{"formula": "Ga3InO6", "sg": "P-1, #2", "case": "F_O center, optimal growth conditions for forming the defect", "xc": "ML-r²SCAN with HSE06 band edges", "remark": "further charges may be stable", "E_form (E_F at midgap) [eV]": -1.01}